Rough figures, taken from calculations and perturbed at random

## bixbyite Sc2O3, Ru on interstitial sites [+1], unpaired electrons: 1
approximate r2SCAN results
diffusion barrier (in all three dimensions): 2.16 eV

## TaN, Si_Ta-V_Ta pair, WC-type
approximate r2SCAN results
migration enthalpy (within the (0 0 1) plane): 4.06 eV

## AlAs (F-43m), interstitial tungsten diffusion, zinc-blende, charge 0
approximate r2SCAN results
remark: At the highest saddle the closed shell isn't the lowest electronic state; If the spin changes on the way, to 2 unpaired electrons, the barrier in r2SCAN could be as low as 2.65 eV
energy barrier for diffusion (excluding formation) (in all three dimensions): 2.87 eV

## SiC (P63mc), interstitial Ru diffusion, 4H, charge 0
approximate r2SCAN results
long-range migration barrier (within the (0 0 1) plane): 1.6 eV

## Al2O3 (R-3c), gallium migration by the interstitial mechanism, corundum, charge +1
approximate r2SCAN results
energy barrier for diffusion (excluding formation) (in all three dimensions): 1.71 eV